Estimated by a model fitted to DFT

estimated DFT-r2SCAN predicts that vacancy-assisted diffusion of substitutional As on O sites in MgO (magnesium oxide) (singly negative) has a migration barrier of 4.71 eV.
ML-DFT-r2SCAN predicts that Pd migration by the interstitial mechanism in YF3 in Pnma (orthorhombic, charge +1) has a migration barrier of 1.27 eV.
ML-predicted DFT-r2SCAN predicts that Cu hopping between interstitial positions in zinc blende boron nitride (net charge 0) has a migration barrier of 0.87 eV.
estimated DFT-r2SCAN gives Sb hopping between interstitial positions in θ-alumina (triply positive) a migration barrier of 1.49 eV.
surrogate DFT-r2SCAN gives vacancy-assisted diffusion of substitutional Te on O sites in α-quartz silica (doubly negative) a migration barrier of 4.91 eV.
estimated DFT-HSE06 predicts that Ta migration by the interstitial mechanism in In2O3 in Ia-3 (bixbyite, charge +3) has a migration barrier of 1.71 eV.
surrogate DFT-r2SCAN predicts that I hopping between interstitial positions in GaAs (gallium arsenide) (singly negative) has a migration barrier of 0.94 eV.
ML-predicted DFT-HSE06 predicts that Se hopping between interstitial positions in zircon-type hafnium silicate (doubly negative) has a migration barrier of 0.54 eV.